Estimates for ideal, clean interfaces

TmAu(110)/Mo2GaC(10-12)
functional: ML-predicted r2SCAN+rVV10
work of separation: 2.85 J m-2

Ag2O(100)/SrTe(100)
functional: ML-predicted r2SCAN+rVV10
work of separation: 1.67 J m-2

Pd(001)/rock salt-structured ZrC(001) interface
functional: ML-predicted r2SCAN+rVV10
remark: this method has passed no lab check, and failed one on pairs that react
work of separation: 3.25 J m-2

hexagonal NbN(10-10)/MgF2(101)
functional: ML-predicted r2SCAN+rVV10
remark: this method failed a lab check: work of separation
work of separation: 0.91 J m-2

P4/mmm FePd(101) on Pbcn W2C(101)
functional: ML-predicted r2SCAN+rVV10
work of separation: 3.83 J m-2

P-3m1 PtTe2(0001) on R-3m KDyS2(0001)
functional: ML-predicted r2SCAN+rVV10
remark: this method failed a lab check: work of separation
work of separation: 0.28 J m-2

Ta2AlC(0001)/Cu3VSe4(110)
functional: ML-predicted r2SCAN+rVV10
remark: this method failed a lab check: work of separation
work of separation: 2.16 J m-2

Mo(110)/AgInO2(01-12)
functional: ML-predicted r2SCAN+rVV10
remark: this method failed a lab check: work of separation
work of separation: 2.37 J m-2